La(001) on HfSiO4(100) (zircon structure) by ML-r²SCAN+rVV10 (remark: this method failed a lab check) => work of separation 1.3 J/m²
Al3Sc(111) on W2C(101) (ζ-Fe2N structure) by ML-r²SCAN+rVV10 (remark: this method failed a lab check) => work of separation 3.5 J/m²
titanium(0001)/lanthanum phosphate (010) (monazite structure) interface by ML-r²SCAN+rVV10 (remark: this method failed a lab check) => work of separation 1.4 J/m²
silver(111)/ceria(110) (fluorite structure) interface by ML-r²SCAN+rVV10 (remark: this method failed a lab check) => work of separation 0.9 J/m²
Cu3Au(111)/Si-ended cobalt monosilicide (111) (FeSi structure) interface by ML-r²SCAN+rVV10 (remark: this method failed a lab check) => work of separation 2.9 J/m²
calcium(001)/B-ended magnesium diboride (0001) (aluminium diboride structure) interface by ML-r²SCAN+rVV10 (remark: this method failed a lab check) => work of separation 3.5 J/m²
cerium(111)/silicon carbide (10−10) (4H structure) interface by ML-r²SCAN+rVV10 (remark: this method failed a lab check) => work of separation 3.6 J/m²
nickel(111)/TaN-ended ditantalum nitride (−12−11) (ε-Fe2N structure) interface by ML-r²SCAN+rVV10 (remark: this method failed a lab check) => work of separation 4.4 J/m²
potassium(110)/iridium monosilicide (011) (MnP structure) interface by ML-r²SCAN+rVV10 (remark: this method failed a lab check) => work of separation 1.5 J/m²
indium(101)/platinum silicide (111) (MnP structure) interface by ML-r²SCAN+rVV10 (remark: this method failed a lab check) => work of separation 1.7 J/m²
Ir(111) on LaPO4(001) (monazite structure) by ML-r²SCAN+rVV10 (remark: this method failed a lab check) => work of separation 0.9 J/m²
CuPd(110)/Ti-ended Ti2SC(0001) (211 MAX structure) interface by ML-r²SCAN+rVV10 (remark: this method failed a lab check) => work of separation 4.7 J/m²
niobium(110)/yttrium fluoride (010) (β-YF3 structure) interface by ML-r²SCAN+rVV10 (remark: this method failed a lab check) => work of separation 0.7 J/m²
Sb(0001) on YVO4(100) (zircon structure) by ML-r²SCAN+rVV10 (remark: this method failed a lab check) => work of separation 0.3 J/m²
titanium nitride (001)/Al-ended Ti2AlN(0001) (211 MAX structure) interface by ML-r²SCAN+rVV10 (remark: this method failed a lab check) => work of separation 1.5 J/m²
AgMg(110) on YF3(001) (β-YF3 structure) by ML-r²SCAN+rVV10 (remark: this method failed a lab check) => work of separation 0.9 J/m²
palladium(001)/ruthenium diboride (110) (ruthenium diboride structure) interface by ML-r²SCAN+rVV10 (remark: this method failed a lab check) => work of separation 4.2 J/m²
nickel(001)/molybdenum dioxide (−101) (tugarinovite structure) interface by ML-r²SCAN+rVV10 (remark: this method failed a lab check) => work of separation 2.2 J/m²
gallium(010)/pentatitanium trisilicide (10−10) (Mn5Si3 structure) interface by ML-r²SCAN+rVV10 (remark: this method failed a lab check) => work of separation 2.6 J/m²
molybdenum(110)/Ta-ended tantalum diboride (0001) (aluminium diboride structure) interface by ML-r²SCAN+rVV10 (remark: this method failed a lab check) => work of separation 5.8 J/m²
chromium(110)/hafnium germanate (001) (scheelite structure) interface by ML-r²SCAN+rVV10 (remark: this method failed a lab check) => work of separation 2.3 J/m²
iron(110)/tin dioxide (101) (rutile structure) interface by ML-r²SCAN+rVV10 (remark: this method failed a lab check) => work of separation 3.0 J/m²
lead(111)/Mo-ended strontium molybdate(IV) (001) (cubic perovskite structure) interface by ML-r²SCAN+rVV10 (remark: this method failed a lab check) => work of separation 1.0 J/m²
rhenium(0001)/tungsten trioxide (001) (monoclinic tungsten trioxide structure) interface by ML-r²SCAN+rVV10 (remark: this method failed a lab check) => work of separation 1.2 J/m²